# Surrogate-model predictions for possibly hypothetical materials (not simulated directly)

Sr$_7$Cu$_8$CoO$_{16}$ (P1, no. 1); ML-HSE06; electronic permittivity: 4.63
CsB$_7$O$_{10}$(OH)$_2$ (C2/c, no. 15); ML-HSE06, on the structure from r²SCAN; electronic permittivity in HSE06: 2.29
Cu$_2$(OH)$_3$Cl (C2/m, no. 12); ML-HSE06; electronic permittivity: 3.23
SrSe3O9 (P21); ML-HSE06; electronic permittivity: 2.82